ML estimates for real and hypothetical materials (not simulated directly).

Crystal, Symmetry, System, Functional, Remark, Result
ZnIn2Se4 (zinc indium selenide), C2/c, "Mn replacing Zn, at the defect's most favorable μ limit", ML-r²SCAN with HSE06 band edges, further charges may be stable, defect formation energy with EF halfway between the VBM and CBM -0.07 eV
MgS (magnesium sulfide), F-43m, N replacing S, ML-DD-RSH-CAM, further charges may be stable, (-/0) defect level above the top of the valence band 2.14 eV
Sr7ZnGe16O48 (001) surface, Cm, -, ML-DFT (r2SCAN), -, E_surf 0.75 J/m2
In0.4375Ga0.5625As0.625P0.375/gallium antimonide interface grown on Ge(110), -, -, ML-HSE06 + SOC, this method failed a lab check, valence-band edge of the first layer above that of the second layer -1.17 eV
AmS2I2, P-1, -, ML-hybrid DFT (HSE06), -, predicted band-gap energy 0.75 eV
YThO3F, R-3m, -, ML-DD-r²SCANH with spin-orbit coupling, -, predicted band-gap energy 6.96 eV
amorphous SiO2/HfO2 with an oxide layer of 75% Tb and 25% Pa, -, -, ML-DFT (r2SCAN), a learned potential made the glass; this method failed a lab check; the HfO2 is largely crystalline, threshold voltage shift -0.275 V
cubic sodium fluoride (100)/tetragonal trinickel phosphide (101) junction, -, -, ML-r²SCAN+rVV10, this method failed a lab check, work per unit area to separate the interface into two free surfaces 0.62 J/m2
Au with Sb in solid solution (550 K), -, -, ML-DFT (r2SCAN), -, Gibbs free energy of grain boundary segregation -0.36 eV
Na3Zr16In6C13, P-3m1, -, ML-PBEsol + SOC, -, ρ(300 K) 27.9 μΩ cm
potassium/c-BN(001) Schottky junction, -, -, ML-DFT (r2SCAN), -, specific interfacial energy 4.19 J/m2
Cs6Ag3Ta2SbTe12, C2/c, -, ML-r²SCAN+rVV10, -, bulk modulus 14.5 GPa
Ca5La2Ni2RhN7, I4mm, -, ML-DFT (r2SCAN), -, predicted band-gap energy 0.00 eV
VCo7, Fm-3m, (111) surface, ML-RPBE, -, ΔE_O (RPBE) -0.92 eV
CuVO3, R-3, Br replacing O, ML-hybrid DFT (HSE06), further charges may be stable, (0/+) defect level above the top of the valence band 0.61 eV
Ge1−xSnx (x = 0.03125)/Si1−xGex (x = 0.5625) interface grown on Si0.5Sn0.5(001), -, -, ML-HSE06 + SOC, this method failed a lab check, conduction-band edge of the second layer above that of the first layer -0.07 eV